{"formula": "Gd2BaF8", "sg": "C2/m", "xc": "ML-DD-r2SCANH with spin-orbit coupling", "offset of the lowest direct gap above the band gap computed with DD-r²SCANH [eV]": 0.03}
{"formula": "Ga2HgSe3", "sg": "P21/m", "xc": "ML-DD-r2SCANH with spin-orbit coupling", "offset of the lowest direct gap above the band gap computed with DD-r²SCANH [eV]": 0.06}
{"formula": "Ga2Hg4S6IBr", "sg": "P1", "xc": "ML-DD-r2SCANH with spin-orbit coupling", "offset of the lowest direct gap above the band gap computed with DD-r²SCANH [eV]": 0.01}
{"formula": "MnMg3Y3Li3Se10", "sg": "P21", "xc": "ML-DD-r2SCANH with spin-orbit coupling", "offset of the lowest direct gap above the band gap computed with DD-r²SCANH [eV]": 0.02}
{"formula": "Tl2PuLaSe2O2", "sg": "P2/m", "xc": "ML-DD-r2SCANH with spin-orbit coupling", "offset of the lowest direct gap above the band gap computed with DD-r²SCANH [eV]": 0.05}
{"formula": "Ca2Li2SiGe5O14", "sg": "P-1", "xc": "ML-DD-r2SCANH with spin-orbit coupling", "offset of the lowest direct gap above the band gap computed with DD-r²SCANH [eV]": 0.09}
{"formula": "La3AlP4", "sg": "I-42m", "xc": "ML-DD-r2SCANH with spin-orbit coupling", "offset of the lowest direct gap above the band gap computed with DD-r²SCANH [eV]": 0.03}
{"formula": "C13H13N4O7P", "sg": "P21/m", "xc": "ML-DD-r2SCANH with spin-orbit coupling", "offset of the lowest direct gap above the band gap computed with DD-r²SCANH [eV]": 0.04}